ML-r2SCAN+rVV10 gives Na3Fe(NH3)(PtN)5·7H2O (P-1) a predicted bandgap of 0.41 eV.